# Approximate values from a learned model for real and hypothetical materials (not calculations)

ML-hybrid DFT (HSE06) run on K2CsVF6 (space group R-3m, no. 166) finished: electronic permittivity = 2.10